Crystal  Functional  Remark  ΔEv (film relative to the substrate) [eV]
tetragonal gold(I) iodide (001)/orthorhombic silver selenate (001) heterointerface  ML-r2SCAN+rVV10 with HSE06 band edges  -  1.2
orthorhombic ruthenium diarsenide (101)/monoclinic alumina(100) heterointerface  ML-r2SCAN+rVV10 with HSE06 band edges  -  3.2
hexagonal copper aluminum oxide (10-10)/cubic lanthanum nitride (100) heterointerface  ML-r2SCAN+rVV10 with HSE06 band edges  -  -2.0
tetragonal zinc germanium arsenide (101)/indium monoselenide (0001) [P63/mmc] heterointerface  ML-r2SCAN+rVV10 with HSE06 band edges  -  0.8
cubic rubidium calcium fluoride (100)/tetragonal strontium molybdate (001) heterointerface  ML-r2SCAN+rVV10 with HSE06 band edges  -  -1.4
cubic strontium zirconate (110)/monoclinic strontium metasilicate (11-1) heterointerface  ML-r2SCAN+rVV10 with HSE06 band edges  -  1.2
Pm-3m Ca3BiN(110) on F-43m CdSe(110)  ML-r2SCAN+rVV10 with HSE06 band edges  -  1.9
orthorhombic strontium indate (100)/orthorhombic Sr3Sn2O7(100) heterointerface  ML-r2SCAN+rVV10 with HSE06 band edges  -  -0.2
P212121 BaSiO3(001) on Fm-3m CaO(100)  ML-r2SCAN+rVV10 with HSE06 band edges  -  -1.5
Immm Na2PtO2(001) on I-4 Cu2ZnGeTe4(100)  ML-r2SCAN+rVV10 with HSE06 band edges  -  -0.6
orthorhombic bismuth tantalate (010)/trigonal CaCd2Sb2(0001) heterointerface  ML-r2SCAN+rVV10 with HSE06 band edges  -  -3.1
P63/mmc K3Sb(0001) on Cmce Bi2TeO6(110)  ML-r2SCAN+rVV10 with HSE06 band edges  -  2.3
hexagonal lead iodide (0001)/orthorhombic barium magnesium fluoride (010) heterointerface  ML-r2SCAN+rVV10 with HSE06 band edges  -  3.6
cubic osmium monosilicide (110)/rhombohedral RbTmS2(10-14) heterointerface  ML-r2SCAN+rVV10 with HSE06 band edges  4f levels left out  1.9
F-43m ScNiBi(100) on Pnnm PtO2(110)  ML-r2SCAN+rVV10 with HSE06 band edges  -  1.3
tetragonal barium ditelluride (101)/monoclinic yttrium tantalate (001) heterointerface  ML-r2SCAN+rVV10 with HSE06 band edges  -  3.8
trigonal germanium dioxide (10-10)/tetragonal tin dioxide (110) heterointerface  ML-r2SCAN+rVV10 with HSE06 band edges  -  -0.5
trigonal silicon nitride (10-10)/tetragonal copper gallium sulfide (101) heterointerface, coincidence cell 2  ML-r2SCAN+rVV10 with HSE06 band edges  -  -1.2
Pm-3m BaZrO3(110) on Pnma NdBO3(011)  ML-r2SCAN+rVV10 with HSE06 band edges  4f levels left out  0.4
rhombohedral RbLaO2(10-14)/monoclinic gallium oxide (100) heterointerface  ML-r2SCAN+rVV10 with HSE06 band edges  -  1.2
tetragonal Ca4Sb2O(001)/cubic germanium(100) heterointerface  ML-r2SCAN+rVV10 with HSE06 band edges  -  -0.8
orthorhombic Te2SO7(010)/cubic calcium fluoride (111) heterointerface  ML-r2SCAN+rVV10 with HSE06 band edges  -  -0.1
monoclinic aluminum niobate (001)/cubic strontium sulfide (100) heterointerface, coincidence cell 2  ML-r2SCAN+rVV10 with HSE06 band edges  -  -2.8
tetragonal silver pertechnetate (001)/hexagonal tungsten diselenide (0001) heterointerface  ML-r2SCAN+rVV10 with HSE06 band edges  -  -2.2
monoclinic arsenic telluride (100)/cubic thallium hexachloroplatinate (111) heterointerface  ML-r2SCAN+rVV10 with HSE06 band edges  -  2.2
tetragonal copper cadmium tin sulfide (001)/tetragonal tribarium silicate (110) heterointerface  ML-r2SCAN+rVV10 with HSE06 band edges  -  0.9
triclinic HZO(001) [baddeleyite (001)]/rhombohedral molybdenum disulfide (0001) heterointerface  ML-r2SCAN+rVV10 with HSE06 band edges  -  -2.4
P63/mmc SrIn2P2(10-10) on F-43m AlP(110)  ML-r2SCAN+rVV10 with HSE06 band edges  -  2.1
Fm-3m ThO2(110) on I4/mmm Ba2SnO4(001)  ML-r2SCAN+rVV10 with HSE06 band edges  -  -0.2
Cmc21 Ag2GeS3(110) on I4/mmm Bi2O2Se(103)  ML-r2SCAN+rVV10 with HSE06 band edges  -  0.3
rhombohedral SmSI(0001)/monoclinic tin niobate (001) heterointerface  ML-r2SCAN+rVV10 with HSE06 band edges  4f levels left out  0.2
cubic lithium fluoride (100)/tetragonal Cu2CdSiTe4(001) heterointerface  ML-r2SCAN+rVV10 with HSE06 band edges  -  -5.2